Predictions of a model fitted to DFT for real and hypothetical materials (not simulated directly):

With ML-r2SCAN+rVV10, we obtain for cubic ScAs(100) on an orthorhombic Ni$_{3}$B(010) substrate a ΔΦ (ScAs relative to Ni$_{3}$B) of -0.35 eV.
Calculations on hexagonal NbAu$_{2}$(10$\bar{1}$0) on a cubic ZrN(100) substrate with ML-r2SCAN+rVV10 yield a ΔΦ (NbAu$_{2}$ relative to ZrN) of 2.20 eV.
With ML-r2SCAN+rVV10, we obtain for cubic HfN(100) on an orthorhombic PdGe(111) substrate a ΔΦ (HfN relative to PdGe) of -2.52 eV.
Calculations on C15 HfMo$_{2}$(111) on a fcc Rh(110) substrate with ML-r2SCAN+rVV10 yield a ΔΦ (HfMo$_{2}$ relative to Rh) of 0.04 eV.
With ML-r2SCAN+rVV10, we obtain for tetragonal ZrAl$_{3}$(001) on a C15 YPt$_{2}$(110) substrate a ΔΦ (ZrAl$_{3}$ relative to YPt$_{2}$) of -0.22 eV.
Calculations on cubic NbC(100) on a cubic MgPd(110) substrate with ML-r2SCAN+rVV10 yield a ΔΦ (NbC relative to MgPd) of -0.54 eV.
Calculations on monoclinic TaTe$_{2}$(20$\bar{1}$) on a hexagonal Ti(10$\bar{1}$1) substrate, coincidence cell 4 with ML-r2SCAN+rVV10 yield a ΔΦ (TaTe$_{2}$ relative to Ti) of 0.93 eV.
Calculations on cubic LaZn(100) on a cubic YMg(100) substrate with ML-r2SCAN+rVV10 yield a ΔΦ (LaZn relative to YMg) of 1.26 eV.